C20H16N2O2 (P-1) by ML-HSE06 => predicted Eg 3.0 eV
ordered Cs1.5Rb0.5PaSe3 (C2/m) by ML-HSE06 => predicted Eg 2.4 eV
indium chromium selenide (InCrSe3) (R3m) by ML-DD-RSH-CAM with spin-orbit coupling => predicted Eg 1.4 eV
actinium oxide (Ac2O3) (Ia-3) by an ML model of an optimally tuned hybrid with spin-orbit coupling => predicted Eg 4.9 eV
CsAsS2 (R-3) by ML-HSE06 => predicted Eg 2.9 eV
rubidium silver vanadium sulfide (RbAg2VS4) (Ama2) by ML-DD-RSH-CAM with spin-orbit coupling => predicted Eg 2.6 eV
Ca4CdTe5 (P21) by ML-HSE06 => predicted Eg 2.7 eV
cesium gadolinium actinium oxide (Cs4GdAc3O8) (R-3m) by ML-HSE06 => predicted Eg 3.6 eV